Surrogate-model predictions

{"compound": "fcc Au(111) on C49 ZrSi₂(021)", "method": "surrogate r2SCAN+rVV10", "separation work [J m⁻²]": 2.4}
{"compound": "tetragonal Hf₂Ge(211) on ε-Cu₁₅Si₄(110)", "method": "surrogate r2SCAN+rVV10", "separation work [J m⁻²]": 3.4}
{"compound": "film of Hf(0001) on PdSi(011) (MnP structure)", "method": "surrogate r2SCAN+rVV10", "remark": "this method has passed no lab check, and failed one on pairs that react", "ideal work of separation (W_sep) [J m⁻²]": 3.7}
{"compound": "tetragonal FePt(101) on orthorhombic PtSi(011)", "method": "surrogate r2SCAN+rVV10", "separation work [J m⁻²]": 2.9}
{"compound": "hexagonal Ru(0001) on cubic Ni₃Ge(111)", "method": "surrogate r2SCAN+rVV10", "separation work [J m⁻²]": 4.5}
{"compound": "orthorhombic K₂S₃(010) on rhombohedral BaGeF₆(101̄0)", "method": "surrogate r2SCAN+rVV10", "separation work [J m⁻²]": 0.5}
{"compound": "I41md TaP(103) on R-3c Al2O3(01-12)", "method": "surrogate r2SCAN+rVV10", "remark": "this method failed a lab check: work of separation", "separation work [J m⁻²]": 0.7}
{"compound": "Ca(001) on HfO2(100) (polar orthorhombic hafnia structure)", "method": "surrogate r2SCAN+rVV10", "remark": "this method failed a lab check: a work of adhesion's change between two substrates", "ideal work of separation (W_sep) [J m⁻²]": 1.5}
{"compound": "orthorhombic RuB₂(001) on rhombohedral AlF₃(0001)", "method": "surrogate r2SCAN+rVV10", "remark": "this method failed a lab check: work of separation", "separation work [J m⁻²]": 1}
{"compound": "fcc Cu(100) on L10 MnPt(001)", "method": "surrogate r2SCAN+rVV10", "separation work [J m⁻²]": 3.5}
{"compound": "P63/mmc MnSb(10-10) on Fm-3m SrF2(110)", "method": "surrogate r2SCAN+rVV10", "remark": "this method failed a lab check: work of separation", "separation work [J m⁻²]": 0.4}
{"compound": "SiO₂(001) (I4̄2d) on tetragonal Ba₃SiO₅(112)", "method": "surrogate r2SCAN+rVV10", "separation work [J m⁻²]": 1.5}
{"compound": "hexagonal Mg(0001) on hexagonal Co(0001)", "method": "surrogate r2SCAN+rVV10", "separation work [J m⁻²]": 2.6}
{"compound": "cubic ZnS(111)B on cubic Mg₂Ge(111)", "method": "surrogate r2SCAN+rVV10", "separation work [J m⁻²]": 1.3}
{"compound": "tetragonal Nb₄N₅(001) on trigonal CaIr₂P₂(101̄0)", "method": "surrogate r2SCAN+rVV10", "remark": "this method failed a lab check: work of separation", "separation work [J m⁻²]": 1.9}
{"compound": "trigonal MgAl₂C₂(0001) on SiO₂(101) (I4̄2d)", "method": "surrogate r2SCAN+rVV10", "separation work [J m⁻²]": 1.4}
{"compound": "hexagonal NiAs(101̄0) on cubic ScAl₃(111)", "method": "surrogate r2SCAN+rVV10", "separation work [J m⁻²]": 2}
{"compound": "cubic HfB₁₂(111) on hexagonal ZrNi₃(0001)", "method": "surrogate r2SCAN+rVV10", "separation work [J m⁻²]": 5.7}
{"compound": "cubic LaB₆(111) on tetragonal Sn(101)", "method": "surrogate r2SCAN+rVV10", "separation work [J m⁻²]": 1}
{"compound": "cubic NdB₆(111) on cubic NaBr(100)", "method": "surrogate r2SCAN+rVV10", "remark": "this method failed a lab check: work of separation", "separation work [J m⁻²]": 0.4}
{"compound": "Pnnm CuSe2(001) on Pbam Ru5Si3(100)", "method": "surrogate r2SCAN+rVV10", "separation work [J m⁻²]": 2.8}
{"compound": "orthorhombic Ba₂ZnAs₂(110) on loellingite FeAs₂(001)", "method": "surrogate r2SCAN+rVV10", "separation work [J m⁻²]": 1.1}
{"compound": "hexagonal Ru(101̄1) on cubic NbC(100)", "method": "surrogate r2SCAN+rVV10", "separation work [J m⁻²]": 3.8}
{"compound": "orthorhombic NaAlF₄(010) on orthorhombic YAlO₃(100)", "method": "surrogate r2SCAN+rVV10", "separation work [J m⁻²]": 0.9}
{"compound": "hexagonal Ti(0001) on trigonal SrMg₂N₂(101̄1)", "method": "surrogate r2SCAN+rVV10", "remark": "this method failed a lab check: work of separation", "separation work [J m⁻²]": 1.6}
{"compound": "I4mm BaSrTi2O6(100) [perovskite (110)] on F-43m VFeSb(110)", "method": "surrogate r2SCAN+rVV10", "separation work [J m⁻²]": 1.9}
{"compound": "tetragonal FePt(101) on rhombohedral Ca₂Pt₃O₈(0001)", "method": "surrogate r2SCAN+rVV10", "remark": "this method failed a lab check: work of separation", "separation work [J m⁻²]": 0.6}
{"compound": "film of V(110) on ZnO(101̄0) (wurtzite structure)", "method": "surrogate r2SCAN+rVV10", "remark": "this method failed a lab check: a work of adhesion's change between two substrates", "ideal work of separation (W_sep) [J m⁻²]": 2.7}
{"compound": "film of Pt₃Sn(111) on NaTaO₃(120) (orthorhombic perovskite structure)", "method": "surrogate r2SCAN+rVV10", "remark": "this method failed a lab check: a work of adhesion's change between two substrates", "ideal work of separation (W_sep) [J m⁻²]": 0.9}
{"compound": "bcc Ta(110) on hexagonal MgB₂(101̄0)", "method": "surrogate r2SCAN+rVV10", "separation work [J m⁻²]": 5.6}
{"compound": "MAX-phase V₂GaC(101̄0) on hexagonal PdTe(101̄0)", "method": "surrogate r2SCAN+rVV10", "separation work [J m⁻²]": 1.2}
{"compound": "L12 VIr₃(111) on hexagonal AlN(0001)B", "method": "surrogate r2SCAN+rVV10", "remark": "this method failed a lab check: work of separation", "separation work [J m⁻²]": 2.8}